Surrogate-model predictions

ML-estimated r²SCAN+rVV10 gives a P6_3/mmc Re (0001)/Cmcm LaRh (001) stack an ideal work of separation (W_sep) of 2.96 J m-2.